Estimates from a network trained on simulations for known or invented materials (not calculations)

ML-r2SCAN with HSE06 band edges run on HfNb3O6 (R-3), interstitial H, in the growth that favours it most (remark: further charges may be stable) finished: E_form (EF at midgap) = 0.87 eV
ML-r2SCAN+rVV10 run on Ba5As2 (C2/c, monoclinic) finished: predicted energy gap = 0.00 eV
an ML model of the study of adsorption in HSE06+D4 (starting from r2SCAN's structures) run on Li2PbSiTeSe3 (Cm), (010) surface finished: HSE06-D4 adsorption energy of OH = -0.02 eV
ML-r2SCAN meta-GGA run on RbBa2Nb3O10 (P4/mmm, tetragonal) finished: me* = 0.44 m0